Surrogate-model predictions

1. m-hafnium oxide, complex of an oxygen vacancy and a nitrogen interstitial (V_O–N_i): ML-HSE06 E_bind (Fermi level at the host's own trapped hole's level, positive means attraction) -0.52 eV